Surrogate-model predictions

At the ML-estimated r2SCAN+rVV10 level, Pa-3 PdSb2(110) on Fm-3m YB12(110) shows a work of separation of 2.16 J/m².
At the ML-estimated r2SCAN+rVV10 level, In(101) on ZnWO4(010) (wolframite structure) (remark: this method failed a lab check: a work of adhesion's change between two substrates) shows a work of separation of 0.48 J/m².